{"formula": "RbNp2TlC2O10", "sg": "Pmn21", "xc": "ML-G0W0 with spin-orbit coupling", "estimated band gap [eV]": 4.03}
{"formula": "orthorhombic AcAgBaTe3", "sg": "Pnma", "xc": "ML-G0W0 with spin-orbit coupling", "estimated band gap [eV]": 1.96}
{"formula": "AuSc7B24O48", "sg": "C2", "xc": "ML-DFT-HSE06", "estimated band gap [eV]": 2.69}
{"formula": "Ca4ZrTaNb2N8", "sg": "I-4", "xc": "ML-DFT-HSE06", "estimated band gap [eV]": 0.00}
{"formula": "triclinic Ga3O11Rb4Si3", "sg": "P1", "xc": "ML-DFT-HSE06", "estimated band gap [eV]": 3.99}
{"formula": "orthorhombic Cs3SeTe3V", "sg": "Pnma", "xc": "ML-DFT-HSE06", "estimated band gap [eV]": 1.73}
{"formula": "orthorhombic NiRhSn2", "sg": "Pmc21", "xc": "ML-DFT-HSE06", "estimated band gap [eV]": 0.00}
{"formula": "orthorhombic FHoSe", "sg": "Pnma", "xc": "ML-DFT-HSE06", "remark": "4f levels left out", "estimated band gap [eV]": 3.49}